Values estimated by a neural network (not first-principles results)

nickel zinc oxide (Ni₂ZnO₃) (space group C2/c) was studied in ML-r2SCAN, averaged at 300 K, over all directions, where its mean hole mass equals 1.6 mₑ.
Within ML-r2SCAN+rVV10, B19 C10 Nb1 O1 (space group P2₁) is found to have a hole mass of 1.0 m_e.
Br3 H1 Na1 O2 Se1 (space group P4₂/mnm) was studied in ML-r2SCAN+rVV10, where its hole mass equals 3 m_e.
Within ML-r2SCAN+rVV10, zinc gold fluoride (ZnAu₂F₈) (space group C2/m) is found to have a hole mass of 3 m_e.
Within ML-r2SCAN, gadolinium tin tantalum oxide (GdSnTaO₆) (space group Pna2₁) is found to have a hole mass of 6 m_e.
praseodymium zirconium chloride (PrZrCl₇) (space group F-43m) was studied in ML-r2SCAN+rVV10, where its hole mass equals 4 m_e.
K3TlBr4 (space group I4/mmm) was studied in ML-r2SCAN, where its hole mass equals 0.6 m_e.
cesium tungsten bromide (Cs₂WBr₆) (space group Fm-3m) was studied in ML-r2SCAN+U+rVV10, where its hole mass equals 4 m_e.
lithium vanadium ruthenium silicide (LiVRuSi) (space group F-43m) was studied in ML-r2SCAN, where its hole mass equals 0.6 m_e.
Ge1 La2 O2 S3 (space group Pnma) was studied in ML-r2SCAN, where its hole mass equals 1.2 m_e.
Within ML-r2SCAN, Al2 B2 O12 Zr3 (space group R-3) is found to have a hole mass of 4 m_e.
cadmium plutonium oxide (CdPuO₄) (space group R-3m) was studied in ML-r2SCAN, where its hole mass equals 2.5 m_e.
Ca1 F2 O2 Pu1 (space group P4mm) was studied in ML-r2SCAN+rVV10, where its hole mass equals 7 m_e.
Within ML-r2SCAN, Hf1 O8 Se2 (space group Pnma) is found to have a hole mass of 6 m_e.
Within ML-HSE06 with spin-orbit coupling where it matters, averaged at 300 K, over all directions, At2 Co1 (space group I-42d) (carriers: holes) is found to have a mean hole mass in HSE06 of 1.7 mₑ.
cesium lithium iron fluoride (Cs₂LiFe₃F₁₂) (space group R-3m) was studied in ML-r2SCAN+U, where its hole mass equals 7 m_e.